Neural-network predictions for materials that may not exist (not calculations):

[ML-r2SCAN+rVV10] amorphous Ag56Ti26Ge18 oxide (remark: a learned potential made the glass): formation energy relative to the pure elements = -1.80 eV/atom
[ML-r2SCAN+rVV10] amorphous Ta0.45Si0.38Hf0.17O2.23 (remark: a learned potential made the glass): formation energy relative to the pure elements = -3.10 eV/atom
[ML-r2SCAN] Ni0.66Zr0.26Al0.08 glass (remark: a learned potential made the glass): formation energy relative to the pure elements = -0.36 eV/atom
[ML-r2SCAN+rVV10] amorphous Hf48La35Ta17 oxide (remark: a learned potential made the glass): formation energy relative to the pure elements = -3.66 eV/atom
[ML-r2SCAN+rVV10] amorphous Zr0.45Ti0.4Si0.15Ox (remark: a learned potential made the glass): formation energy relative to the pure elements = -3.40 eV/atom
[ML-r2SCAN] amorphous Ca61Bi28La11 (remark: a learned potential made the glass): formation energy relative to the pure elements = -0.43 eV/atom
[ML-r2SCAN+rVV10] amorphous Zn0.56Sn0.28Hf0.16O1.44 (remark: a learned potential made the glass): formation energy relative to the pure elements = -2.05 eV/atom
[ML-r2SCAN] Ta0.56Y0.44 glass (remark: a learned potential made the glass): formation energy relative to the pure elements = 0.28 eV/atom
[ML-r2SCAN+rVV10] amorphous Se80Ba20 oxynitride with 62% N (remark: a learned potential made the glass): formation energy relative to the pure elements = -0.71 eV/atom
[ML-r2SCAN+rVV10] amorphous Sb4Si11Se85 (remark: a learned potential made the glass): formation energy relative to the pure elements = -0.09 eV/atom
[ML-r2SCAN+rVV10] amorphous Si0.64Ti0.2Y0.16O1.92 (remark: a learned potential made the glass): formation energy relative to the pure elements = -3.17 eV/atom
[ML-r2SCAN] Co0.66B0.24Ti0.07Cr0.03 glass (remark: a learned potential made the glass): formation energy relative to the pure elements = -0.05 eV/atom
[ML-r2SCAN+rVV10] amorphous Zr64Al17Sr14La5 oxynitride with 25% N (remark: a learned potential made the glass): formation energy relative to the pure elements = -3.02 eV/atom
[ML-r2SCAN+rVV10] TiBSrOx glass (Ti:B:Sr = 70:27:3) (remark: a learned potential made the glass): formation energy relative to the pure elements = -3.09 eV/atom
[ML-r2SCAN+rVV10] amorphous Hf0.47P0.3Mg0.23O1.92 (remark: a learned potential made the glass): formation energy relative to the pure elements = -3.22 eV/atom
[ML-r2SCAN+rVV10] amorphous Si0.48S0.29Ga0.16Nb0.07 (remark: a learned potential made the glass): formation energy relative to the pure elements = -0.24 eV/atom